# Estimates from a network trained on simulations for materials that may not exist

[ML-r2SCAN+U and HSE06] tetragonal Fr2NiO2 (space group No. 139): ion-clamped dielectric constant = 3.16